# A fitted model's guesses

Q: What does ML-r²SCAN give for Cs4KRbGa2F12 in R-3m?
A: The strongest infrared line is 473 cm-1.